Rough figures, taken from calculations and perturbed at random

At the approximate HSE06 level, a single H interstitial paired with the Na-on-Zn substitution at nearest-neighbour distance in zinc-blende ZnS [F-43m] shows a 0/-2 level, VBM-referenced of 3.15 eV.
According to approximate HSE06, a single Zn atom replacing Cu adjacent to Na substituting for Cu in Cu2O [Pn-3m] has an energy of the 0/-1 transition above the valence band top of 2 eV.